Estimates, from a fitted model

# ML-estimated longitudinal sound velocity v_L [km/s]; ML-estimated formation enthalpy [eV per atom]; ML-estimated rigidity modulus [GPa]; ML-estimated thermal conductivity [W/(m K)]
Zn2SiNa2O5: 5.8 -2.3 34 3.3
Ba2CdSb2: 3.23 -1.0 19 0.8
hexagonal F2 (space group P6_3/mmc, #194): 2.52 -0.22 3.5 2.5
SrAl2SnO6: 7.1 -3.0 80 4.0
Fe3GeN2: 6.2 -0.20 90 9
Cu0.8Ag0.2GaNb2 (space group I-42d): 5.5 -0.22 73 14
Rb4Se3: 2.70 -1.1 7.7 0.69
Ge0.02Pb0.98: 2.15 -0.02 10 24
SiC0.9153O0.1017B0.015: 11.5 -0.47 150 56
Mg3Al2: 6.1 -0.06 23 58
Cr2Si (space group I4/mcm): 7.2 -0.28 120 10
Sn3Ge10S14: 3.59 -0.40 19 1.0
Ga2O2(CN2): 5.8 -1.1 31 5.2
In2Fe: 3.94 0.03 38 8
NdNi0.0636Pt0.9964As2: 4.04 -1.0 43 6.3
TiC2: 10.1 -0.37 130 43